EuGeSb [P4/nmm, tetragonal] / ML-r2SCAN+rVV10 / logarithmic volume derivative of the magnetic moment: 0.0
FeAg3Pt2 intermetallic [Cmmm, orthorhombic] / ML-r2SCAN / logarithmic volume derivative of the magnetic moment: 0.3
YMnTh [P4/nmm] / ML-r2SCAN+rVV10 / logarithmic volume derivative of the magnetic moment: 0.7
Sr2FeIr4Ge3 (strontium iron iridium germanide) [P-4m2, tetragonal] / ML-r2SCAN / logarithmic volume derivative of the magnetic moment: 0.5
Mg6NiBi2 [P-62m] / ML-r2SCAN+rVV10 / logarithmic volume derivative of the magnetic moment: 2.3
Na2Mn2Se3 [C2/c] / ML-r2SCAN / logarithmic volume derivative of the magnetic moment: 0.2
Ni2Pd3Cu intermetallic [P-3m1, trigonal] / ML-r2SCAN / logarithmic volume derivative of the magnetic moment: 0.5
Co2In3Fe(AsO4)6 [P1, triclinic] / ML-r2SCAN+U / logarithmic volume derivative of the magnetic moment: 0.0
Nb12Co8Ir3Pd intermetallic [R3m, rhombohedral] / ML-r2SCAN / logarithmic volume derivative of the magnetic moment: 2.2
RhMnAsO6 [P-31c, trigonal] / ML-r2SCAN+U / logarithmic volume derivative of the magnetic moment: 0.8
GdMg12Al9In3Cu3 [Fm-3m, cubic] / ML-r2SCAN / logarithmic volume derivative of the magnetic moment: 0.0
TaNiGe2Ir2Pt [P63/mmc, hexagonal] / ML-r2SCAN / logarithmic volume derivative of the magnetic moment: 3.5
W2FeBe intermetallic [C2/m, monoclinic] / ML-r2SCAN / logarithmic volume derivative of the magnetic moment: 1.9
Sc2MgCoC (scandium magnesium cobalt carbide) [P4/mmm, tetragonal] / ML-r2SCAN / logarithmic volume derivative of the magnetic moment: 2.2
SeMnGaC [P-3m1] / ML-r2SCAN / logarithmic volume derivative of the magnetic moment: 0.5
Co2FeV3O8 (cobalt iron vanadium oxide) [R-3m, rhombohedral] / ML-r2SCAN+U / logarithmic volume derivative of the magnetic moment: 0.2